crystal & space group & case & method & remark & result \\
\hline
ZrTa3Tc2O9F6 & P2 & temperature: 300 & ML-r²SCAN & - & direction-averaged phonon thermal conductivity of the isotopically pure crystal at 300 K from the Boltzmann transport equation with r2SCAN 6.4 W/m-K \\
CdAl₃SrGeP₇ (010) & P1̄ & - & ML-r²SCAN+rVV10 & - & ionization energy 4.61 eV \\
largely disordered RhZr on a-HfO₂ & - & - & ML-r²SCAN & a learned potential made the glass & unrelaxed interfacial separation energy per unit area 3.82 J/m2 \\
Sb on a-ZrO₂ & - & - & ML-r²SCAN & a learned potential made the glass & unrelaxed interfacial separation energy per unit area 0.25 J/m2 \\
MgPdSr₂N & P2₁/m & - & ML-r²SCAN & - & ħω_p 2.97 eV \\
La₃O₂F₅ & Pnma & - & ML-r²SCAN & without LO-TO splitting & maximum zone-center phonon frequency (no LO-TO splitting) 520 cm^-1 \\
SiYTiOx glass (Si:Y:Ti = 82:11:7) & - & - & ML-r²SCAN & a learned potential made the glass & per-atom formation energy -3.02 eV/atom \\
rhombohedral BaTiO₃ (112̄0)/cubic AlAs (100) heterojunction & - & - & ML-r²SCAN+rVV10 with HSE06 band edges & - & VBO (BaTiO₃ relative to AlAs) -3.19 eV \\